Surrogate-model predictions

crystal	space group	case	functional	result
o-HfO2	Pca21	substitutional C on the O site immediately neighbouring K at an interstitial site	surrogate HSE06	binding energy of the neutral pair 3.28 eV
α-Al2O3	R-3c	interstitial C next to interstitial Fe	ML-estimated HSE06	complex binding energy, C_i(+4) + Fe_i(+2) → C_i–Fe_i(+6) -2.3 eV